Calculated results with some random noise added

approximate HSE06 run on monoclinic HfO2 in P21/c, nearest-neighbor pair of a F interstitial and Y at a Hf site (remark: Y_Hf–F_i can rearrange into a lower defect; F_i can rearrange into a lower defect) finished: binding energy evaluated at the conduction band's bottom = 0.34 eV